ML estimates for known or invented materials:

formula & functional & interface energy [J/m²] \\
\hline
PtSi on GaN(0001) & ML-r2SCAN & 1.01 \\
GaAs (001)–LaPd$_3$ interface & ML-r2SCAN & 0.04 \\
OsB2 on Si(110) & ML-r2SCAN & 1.11 \\
Ga$_2$AsP (001)–TiCu$_2$Al interface & ML-r2SCAN & 0.84 \\
CdS (0001)–YSe interface & ML-r2SCAN & -1.49 \\
Ta5As4 on H-terminated diamond(001) & ML-r2SCAN & 1.52 \\
H-terminated diamond (001)–Sc$_2$Sb interface & ML-r2SCAN & 0.90 \\
InAlAs$_2$ (110)–ZrOs$_2$ interface & ML-r2SCAN & 0.70 \\
InP (110)–NbZn$_3$ interface & ML-r2SCAN & 0.87 \\
β-Ga$_2$O$_3$ (010)–PtGa$_2$ interface & ML-r2SCAN & 1.38 \\
YIr2 on AlSb(110) & ML-r2SCAN & 0.44 \\
BP (001)–Ti$_3$Au interface & ML-r2SCAN & 0.73 \\
ScH2 on ZnO(0001) & ML-r2SCAN & -5.14 \\
Er3Si5 on c-BN(001) & ML-r2SCAN & 2.86 \\
AlAs (001)–EuSi$_2$ interface & ML-r2SCAN & 0.01 \\
InP (110)–ScRh$_3$ interface & ML-r2SCAN & -0.54 \\
InAs (001)–MnCoSi interface & ML-r2SCAN & 2.26 \\
ZnO (0001)–Ba interface & ML-r2SCAN & -2.91 \\
LuB2 on Ge(111) & ML-r2SCAN & 1.00 \\
InGaAs$_2$ (001)–ZrPd$_3$ interface & ML-r2SCAN & 1.00 \\
Nb3Sn on AlGaAs2(001) & ML-r2SCAN & 0.62 \\
GaSb (110)–ScP interface & ML-r2SCAN & 0.78 \\
β-Ga$_2$O$_3$ ($\bar{2}$01)–MoAl$_5$ interface & ML-r2SCAN & -3.35 \\
Si (111)–IrSn interface & ML-r2SCAN & -0.25 \\
Nb on AlP(110) & ML-r2SCAN & 0.31 \\
GaN (000$\bar{1}$)–K interface & ML-r2SCAN & 1.70 \\
O-terminated diamond (110)–LaGa$_2$ interface & ML-r2SCAN & -1.71 \\
AlN (0001)–LaNi$_5$ interface & ML-r2SCAN & 1.64 \\
LaPd5 on 6H-SiC(000-1) & ML-r2SCAN & 0.59 \\
MgRh on c-BN(001) & ML-r2SCAN & 4.11 \\
GaAs (110)–CuS interface & ML-r2SCAN & 0.44 \\
CdSe (0001)–IrTe$_2$ interface & ML-r2SCAN & 0.59 \\